# Learned estimates of DFT results for known or invented materials

Task: estimate the ML-DFT (r2SCAN) result for the As impurity in Au at T = 900 K.
Answer: grain boundary segregation free energy -0.4 eV